Q: What does ML-r2SCAN+U, with HSE06's ε∞ give for CsNpO₄ (cesium neptunium oxide) (Pbcm)?
A: The εs is 10.

Q: What does ML-DFT-r2SCAN give for KLaMgTeO₆ (I4̄)?
A: The εs is 15.

Q: What does ML-r2SCAN and r2SCAN+rVV10 give for sulfur trioxide trimer (Pna2₁)?
A: The εs is 4.6.

Q: What does ML-DFT-r2SCAN give for MnZn₃TeSe₂S (P4̄m2)?
A: The εs is 10.

Task: estimate the ML-r2SCAN, with HSE06's ε∞ result for NiV2Po2O10 (P-1).
Answer: εs 26

Q: What does ML-r2SCAN+U and HSE06 give for SrMoF₆ (strontium molybdenum fluoride) (P1̄)?
A: The εs is 9.

Task: estimate the ML-DFT-r2SCAN result for NaBaPO4 (P3m1).
Answer: εs 10

Task: estimate the ML-r2SCANh result for inverse spinel nickel indium sulfide (Imma).
Answer: εs 12

Q: What does ML-DFT-r2SCAN give for Cs₄TaNb₃O₁₂ (cesium tantalum niobium oxide) (R3)?
A: The εs is 23.

Q: What does ML-DFT-r2SCAN give for CaMo₂O₄(AsO₄)₂ (P2₁/c)?
A: The εs is 12.

Q: What does ML-DFT-r2SCAN give for Sr₃CaTa₂N₆ (strontium calcium tantalum nitride) (P31c)?
A: The εs is 14.

Q: What does ML-r2SCAN+U, with HSE06's ε∞ give for barium dimolybdate (P2/c)?
A: The εs is 13.

Task: estimate the ML-r2SCANh result for ZnEr₂O₄ (zinc erbium oxide) (R3̄m).
Answer: εs 13

Task: estimate the ML-DFT-r2SCAN result for LiCdAs (lithium cadmium arsenide) (F4̄3m).
Answer: εs 18

Q: What does ML-r2SCAN+U and PBEsol+U give for HfMg₄ZrCo₂O₁₂ (P2₁/c)?
A: The εs is 24.

Task: estimate the ML-r2SCAN and r2SCAN+rVV10 result for ZnBeTe2 (I-42d).
Answer: εs 9

Task: estimate the ML-r2SCAN and r2SCAN+rVV10 result for Ba4MgTe5 (R-3m).
Answer: εs 15

Task: estimate the ML-r2SCAN and r2SCAN+rVV10 result for GeTeS₄ (Cc).
Answer: εs 14

Task: estimate the ML-r2SCAN and r2SCAN+rVV10 result for SrAl₂Se₄ (strontium aluminum selenide) (I422).
Answer: εs 9

Task: estimate the ML-r2SCAN and r2SCAN+rVV10 result for Zn₃Te₃Pt₂WSe₆ (P2₁/c).
Answer: εs 14

Q: What does ML-DFT-r2SCAN give for Ba₂Al₂₂Zn₇SO₄₅ (I4/mcm)?
A: The εs is 11.

Q: What does ML-DFT-PBEsol give for ZnGaAlTiO6 (Cm)?
A: The εs is 20.

Q: What does ML-r2SCAN+U and HSE06 give for Cs₃NdMo₃O₁₂ (cesium neodymium molybdenum oxide) (Pnma)?
A: The εs is 8.

Q: What does ML-r2SCAN and r2SCAN+rVV10 give for CsNd(TeO₃)Cl₂ (P2₁/c)?
A: The εs is 8.